Properties predicted by machine learning for known or invented materials:

Calculations on Ca<sub>2</sub>InNbO<sub>6</sub> (P2<sub>1</sub>/c, monoclinic) (at 300 K) with ML-r2SCAN meta-GGA yield a phonon thermal conductivity of the isotopically pure crystal of 5 W/m-K.
Calculations on RaSr<sub>10</sub>Ga<sub>4</sub>Au<sub>2</sub>O<sub>20</sub> (P-1, triclinic) (at 300 K) with ML-r2SCAN meta-GGA yield a phonon thermal conductivity of the isotopically pure crystal of 1.9 W/m-K.
Calculations on W<sub>2</sub>AlO<sub>4</sub> (Imma, orthorhombic) (at 300 K) with ML-r²SCAN+U yield a phonon thermal conductivity of the isotopically pure crystal of 24 W/m-K.
With ML-r2SCAN meta-GGA, we obtain for RbTlCa<sub>2</sub>F<sub>6</sub> (Fm-3m, cubic) (at 300 K) a phonon thermal conductivity of the isotopically pure crystal of 1.3 W/m-K.
With ML-r²SCAN+rVV10, we obtain for Ag2AuCrS4 (Pbam) an isotropic average of the lattice thermal conductivity tensor at 300 K without isotopic disorder (phonon Boltzmann equation, r2SCAN meta-GGA) of 4 W/m-K.
Calculations on Cs<sub>3</sub>(TeO<sub>3</sub>)I (P3, trigonal) (at 300 K) with ML-r2SCAN meta-GGA yield a phonon thermal conductivity of the isotopically pure crystal of 0.4 W/m-K.
Calculations on La<sub>36</sub>W<sub>5</sub>SeO<sub>72</sub> (P-1, triclinic) with ML-r2SCAN meta-GGA yield an isotropic average of the lattice thermal conductivity tensor at 300 K without isotopic disorder (phonon Boltzmann equation, r2SCAN meta-GGA) of 2.7 W/m-K.
Calculations on Ca<sub>4</sub>O<sub>2</sub>(CO<sub>4</sub>) (P-3, trigonal) (temperature: 300) with ML-r2SCAN meta-GGA yield an isotropic average of the lattice thermal conductivity tensor at 300 K without isotopic disorder (phonon Boltzmann equation, r2SCAN meta-GGA) of 2.6 W/m-K.
Calculations on La<sub>2</sub>ZrO<sub>5</sub> (P2<sub>1</sub>, monoclinic) (temperature: 300) with ML-r2SCAN meta-GGA yield an isotropic average of the lattice thermal conductivity tensor at 300 K without isotopic disorder (phonon Boltzmann equation, r2SCAN meta-GGA) of 2.4 W/m-K.
With ML-r2SCAN meta-GGA, we obtain for Al6Zn2Si4N4O13 (P1) (at 300 K) a phonon thermal conductivity of the isotopically pure crystal of 24 W/m-K.
Calculations on K2NaSb (P63/mmc) with ML-r2SCAN meta-GGA yield an isotropic average of the lattice thermal conductivity tensor at 300 K without isotopic disorder (phonon Boltzmann equation, r2SCAN meta-GGA) of 1.0 W/m-K.
With ML-r2SCAN meta-GGA, we obtain for BaTc<sub>2</sub>O<sub>8</sub> (C2/m, monoclinic) (at 300 K) a phonon thermal conductivity of the isotopically pure crystal of 0.9 W/m-K.
With ML-r2SCAN meta-GGA, we obtain for La3ScBeS7 (P63) (at 300 K) a phonon thermal conductivity of the isotopically pure crystal of 2.1 W/m-K.
Calculations on Ta<sub>2</sub>Ag<sub>8</sub>B<sub>6</sub>Se<sub>9</sub>S<sub>9</sub> (C2, monoclinic) (at 300 K) with ML-r2SCAN meta-GGA yield a phonon thermal conductivity of the isotopically pure crystal of 0.5 W/m-K.
With ML-r2SCAN meta-GGA, we obtain for LiHoW<sub>2</sub>O<sub>8</sub> (P2<sub>1</sub>/m, monoclinic) (at 300 K) a phonon thermal conductivity of the isotopically pure crystal of 2.4 W/m-K.
With ML-r²SCAN+rVV10, we obtain for TlRaVS<sub>4</sub> (P2<sub>1</sub>/m, monoclinic) (at 300 K) a phonon thermal conductivity of the isotopically pure crystal of 0.5 W/m-K.
Calculations on Ti<sub>3</sub>N<sub>4</sub> (I-43d, cubic) with ML-r2SCAN meta-GGA yield an isotropic average of the lattice thermal conductivity tensor at 300 K without isotopic disorder (phonon Boltzmann equation, r2SCAN meta-GGA) of 8 W/m-K.
With ML-r2SCAN meta-GGA, we obtain for PdIn<sub>2</sub>SiSe<sub>6</sub> (P2/c, monoclinic) (temperature: 300) an isotropic average of the lattice thermal conductivity tensor at 300 K without isotopic disorder (phonon Boltzmann equation, r2SCAN meta-GGA) of 1.6 W/m-K.
With ML-r2SCAN meta-GGA, we obtain for orthorhombic Cu<sub>2</sub>MnGeS<sub>4</sub> an isotropic average of the lattice thermal conductivity tensor at 300 K without isotopic disorder (phonon Boltzmann equation, r2SCAN meta-GGA) of 6 W/m-K.
With ML-r²SCAN+rVV10, we obtain for SrZn<sub>7</sub>Te<sub>8</sub> (F-43m, cubic) an isotropic average of the lattice thermal conductivity tensor at 300 K without isotopic disorder (phonon Boltzmann equation, r2SCAN meta-GGA) of 2.6 W/m-K.
With ML-r2SCAN meta-GGA, we obtain for Ba<sub>4</sub>GaTaO<sub>8</sub> (Cmmm, orthorhombic) an isotropic average of the lattice thermal conductivity tensor at 300 K without isotopic disorder (phonon Boltzmann equation, r2SCAN meta-GGA) of 4 W/m-K.
With ML-r²SCAN+rVV10, we obtain for Sr<sub>3</sub>Si<sub>2</sub>P<sub>4</sub> (P2<sub>1</sub>/c, monoclinic) (at 300 K) a phonon thermal conductivity of the isotopically pure crystal of 5 W/m-K.
Calculations on H<sub>20</sub>C<sub>24</sub>BrN<sub>2</sub>O<sub>4</sub>F (P-1, triclinic) (temperature: 300) with ML-r2SCAN meta-GGA yield an isotropic average of the lattice thermal conductivity tensor at 300 K without isotopic disorder (phonon Boltzmann equation, r2SCAN meta-GGA) of 1.3 W/m-K.
Calculations on Mg<sub>3</sub>MnS<sub>4</sub> (P3m1, trigonal) (at 300 K) with ML-r2SCAN meta-GGA yield a phonon thermal conductivity of the isotopically pure crystal of 18 W/m-K.